crystal  space group  method  remark  result
InxGa1−xSb (x = 0.9375)/GaSb interface, (110) orientation, at the in-plane lattice constant of GaSb  -  ML-HSE06 + SOC  this method failed a lab check  conduction band lineup (second layer measured from the first layer) 0.15 eV
(10-16)-oriented Y2BiSe surface  P6_3/mmc  ML-r2SCAN  -  specific surface energy 0.81 J/m^2
a-(SnO2)0.827(WO3)0.126(In2O3)0.047  -  ML-r²SCAN+rVV10  a learned potential made the glass  Young's modulus E 114 GPa
(1 0 0)-oriented Zn2VNi surface  Ama2  ML-r2SCAN  -  WF 4.45 eV